Within ML-r²SCAN+rVV10, La3Sb9Pt4S8 (Pmc2_1) is found to have a bulk modulus of 75 GPa.
Within ML-r2SCAN meta-GGA, Hf6CN (P-31c) is found to have a bulk modulus of 153 GPa.
CeCo2Ge2 (I4/mmm) was studied in ML-r2SCAN meta-GGA, where its bulk modulus equals 108 GPa.
Within ML-r2SCAN meta-GGA, lanthanum platinum silicide (La2PtSi) (Amm2) is found to have a bulk modulus of 72 GPa.
hafnium titanium silicide (Hf3TiSi4) (Pm) was studied in ML-r2SCAN meta-GGA, where its bulk modulus equals 156 GPa.
MoNi4 (I4/m) was studied in ML-r2SCAN meta-GGA, where its bulk modulus equals 249 GPa.
BaZnGa intermetallic (I4_1md) was studied in ML-r²SCAN+rVV10, where its bulk modulus equals 36 GPa.
NiZnGe2O6 (C2) was studied in ML-r²SCAN+U, where its bulk modulus equals 122 GPa.
barium copper germanide (BaCu2Ge) (R-3m) was studied in ML-r2SCAN meta-GGA, where its bulk modulus equals 58 GPa.
ZrPd6Cu intermetallic (Fm-3m) was studied in ML-r2SCAN meta-GGA, where its bulk modulus equals 177 GPa.
CaAg2GeF8 (P2/m) was studied in ML-r2SCAN meta-GGA, where its bulk modulus equals 31 GPa.
KSeS2 (P6_3/mmc) was studied in ML-r2SCAN meta-GGA, where its bulk modulus equals 18 GPa.
Within ML-r2SCAN meta-GGA, MgPtZn intermetallic (P-62m) is found to have a bulk modulus of 116 GPa.
titanium pyrophosphate (TiP2O7) (Pa-3) was studied in ML-r2SCAN meta-GGA, where its bulk modulus equals 138 GPa.
Within ML-r2SCAN meta-GGA, strontium gallium oxide (Sr2Ga2O5) (Ima2) is found to have a bulk modulus of 128 GPa.
LaTi2Al6 (P6/mmm) was studied in ML-r2SCAN meta-GGA, where its bulk modulus equals 92 GPa.
Within ML-r2SCAN meta-GGA, AgZn2InO4 (I-42m) is found to have a bulk modulus of 120 GPa.
Within ML-r2SCAN meta-GGA, potassium indium hydride (KInH4) (Pnma) is found to have a bulk modulus of 12 GPa.
Within ML-r2SCAN meta-GGA, Zr2WGa intermetallic (P2_1/m) is found to have a bulk modulus of 136 GPa.
Nb2CoIr5 intermetallic (P4bm) was studied in ML-r2SCAN meta-GGA, where its bulk modulus equals 304 GPa.
molybdenum oxide (Mo9O17) (P-1) was studied in ML-r²SCAN+U, where its bulk modulus equals 211 GPa.
Dy4IrCd (F-43m) was studied in ML-r2SCAN meta-GGA, where its bulk modulus equals 69 GPa.
Within ML-r2SCAN meta-GGA, Ga9In4Mg8Hf3La6 (P6/mmm) is found to have a bulk modulus of 63 GPa.
Within ML-r2SCAN meta-GGA, VPt2Au intermetallic (P4/mmm) is found to have a bulk modulus of 197 GPa.